Formula	Symmetry	Theory	Estimated absorption onset relative to the band gap [eV]
CsNa2O(OH)	I4mm	ML-r2SCAN shifted to the HSE06 gap	0.203
triclinic C₄H₈N₂O₂S	P-1	ML-r2SCAN+rVV10 shifted to the HSE06 gap	0.070
tetragonal Gd₂Y₂TeO₅	P4/m	ML-r2SCAN shifted to the HSE06 gap	0.438
monoclinic Sr₂Ga₂SiO₇	P2₁	ML-r2SCAN shifted to the HSE06 gap	0.263